# Machine-learning estimates for materials that may not exist (not simulated directly)

trigonal Eu₄Zr₁₃N₂₁ (P3)
functional: ML-r2SCAN meta-GGA
magnetic polarization J: 0.467 T